These calculated values have been blurred a little, so none is exact

compound  symmetry  case  functional  remark  result
zircon, ZrSiO4  -  F_O-La_Zr pair  approximate HSE06  -  energy gain upon F_O(+1) + La_Zr(-1) → F_O–La_Zr(0) 0.94 eV
θ-Al2O3  -  O monovacancy directly beside substitutional Si on the Al site  approximate HSE06  -  binding energy for E_F pinned at mid-gap 0.5 eV
beta-Si3N4  P63/m  Ge on Si's site next to P on Si's site  approximate HSE06  -  binding energy for Ge_Si(0) + P_Si(+1) → Ge_Si–P_Si(+1) 0.66 eV
zinc-blende InP  -  1NN complex of an extra H atom between lattice sites with the H interstitial  approximate HSE06  -  reaction energy gain for H_i(+1) + H_i(+1) → H_i–H_i(+2) -0.21 eV
wurtzite GaN  -  nearest-neighbor pair of Sc replacing a Ga atom and C replacing a Ga atom  approximate HSE06  -  energy gain upon C_Ga(+2) + Sc_Ga(0) → C_Ga–Sc_Ga(+2) 0.67 eV
α-quartz SiO2  P3221  C on O's site next to interstitial Cu  approximate HSE06  -  binding energy (Fermi level at mid-gap) 1.93 eV
cubic Y2O3  Ia-3  F_O-Hf_Y complex  approximate HSE06  -  binding energy of the neutral pair 0.86 eV
cubic BN  -  O occupying one N site with substitutional Be on the B site as its nearest neighbour  approximate HSE06  -  binding energy (positive if they attract) (Fermi level at mid-gap) 1.88 eV
silicon  -  Se replacing a Si atom next to substitutional Se on the Si sublattice  approximate HSE06  -  equilibrium binding energy at the conduction band's bottom 1.96 eV
zinc-blende GaAs  -  H interstitial beside B at a Ga site  approximate HSE06  -  charge-conserving binding energy for B_Ga(0) + H_i(-1) → B_Ga–H_i(-1) 1.19 eV
4H-SiC  -  O on C's site next to Ti on Si's site  approximate HSE06  -  binding energy of the neutral pair 1.49 eV
monoclinic HfO2  P21/c  complex of the W-on-Hf substitution and a single Sr atom replacing Hf at nearest-neighbour separation  approximate HSE06  -  charge-conserving binding energy for Sr_Hf(-2) + W_Hf(+2) → Sr_Hf–W_Hf(0) 1.46 eV
w-AlN  -  1NN complex of the N vacancy with the B-on-Al substitution  approximate HSE06  B_Al–v_N can rearrange into a lower defect  equilibrium binding energy at mid-gap 1.44 eV
β-Ga2O3  -  first-neighbour pair formed by substitutional S on the O site and Be occupying one Ga site  approximate HSE06  -  complex binding energy for total charge +1 1.4 eV
HfZrO4  Pc  V_O vacancy paired with a V_Zr vacancy, an ordered alloy  approximate HSE06  the host may rearrange around v_O–v_Zr(+2); a lower state of v_O–v_Zr(+2) may be missing; v_Zr(0) can rearrange into a lower defect; the host may rearrange around v_Zr(0); v_Zr can rearrange into a lower defect  equilibrium binding energy at the host's own trapped hole's level 1.76 eV
monoclinic ZrO2  -  complex of Cl replacing an O atom and interstitial F  approximate HSE06  F_i can rearrange into a lower defect  association energy for Cl_O(+1) + F_i(-1) → Cl_O–F_i(0) 1.07 eV
cubic diamond (C)  -  Be at a site normally held by C in the first coordination shell of P at a site normally held by C  approximate HSE06  -  binding energy (positive if they attract) (Fermi level at the conduction band's bottom) 1.3 eV
HfSiO4  I41/amd  1NN complex of the N-on-O substitution with F on the O sublattice  approximate HSE06  F_O–N_O(+5) may not be converged; the host may rearrange around F_O–N_O(+5)  binding energy of the +5 complex -1.48 eV
A-La2O3  -  nearest-neighbour configuration of a single Zr atom replacing La and the Si-on-La substitution  approximate HSE06  -  binding energy with the Fermi level at mid-gap 0.44 eV
rutile TiO2  -  single Mg atom replacing Ti directly beside an extra H atom between lattice sites  approximate HSE06  sensitive to the host's soft mode; the host may rearrange around Mg_Ti–H_i(+1)  reaction energy gain for Mg_Ti(0) + H_i(+1) → Mg_Ti–H_i(+1) 0.18 eV
diamond-cubic Ge  Fd-3m  silicon on the germanium site next to interstitial hydrogen  approximate HSE06  -  E_B (neutral) 0.52 eV
rhombohedral LaAlO3  -  nearest-neighbour configuration of Sr occupying one La site and F at a site normally held by O  approximate HSE06  -  binding energy for E_F pinned at the conduction band's bottom -0.15 eV